Surrogate-model predictions

formula; functional; remark; ideal work of separation [J m⁻²]
Pm-3m BaMoO3(110) on F-43m TbNiSb(110); ML-r2SCAN+rVV10; this method failed a lab check: work of separation; 1.8
Fm-3m Ag(100) on P42/mnm MoO2(100); ML-r2SCAN+rVV10; -; 0.89
Pmmn Ag3Sn(001) on Fd-3m LiGa(111); ML-r2SCAN+rVV10; -; 1.21
P4/mbm Ta3B2(110) covered by P6_3/mcm Y5Ge3(10-10); ML-r2SCAN+rVV10; -; 4.03
R-3m RbHoSe2(10-14) on R-3m LaCuO2(11-20); ML-r2SCAN+rVV10; -; 0.63
R-3m Ti8C5(0001) on C2/c CaAl4O7(110); ML-r2SCAN+rVV10; this method failed a lab check: work of separation; 2.45
P6_3/mmc BN(0001) covered by Cmcm YSi(010); ML-r2SCAN+rVV10; this method failed a lab check: work of separation; 0.37
P-4m2 Si3Ge(110) [diamond structure (100)] covered by Pa-3 RuS2(100); ML-r2SCAN+rVV10; -; 2.05
Pmc2_1 InGaN2(100) [wurtzite (11-20)] covered by Fm-3m RbH(110); ML-r2SCAN+rVV10; -; 1.2
I4/mmm Bi2O2Se(112) covered by R-3m As(0001); ML-r2SCAN+rVV10; this method failed a lab check: work of separation; 0.44
P-3m1 Mg3Sb2(10-11) covered by Fm-3m Na2Se(111); ML-r2SCAN+rVV10; -; 0.66
I4/mcm Ni2B(110) on Fm-3m HoTe(100); ML-r2SCAN+rVV10; -; 2.51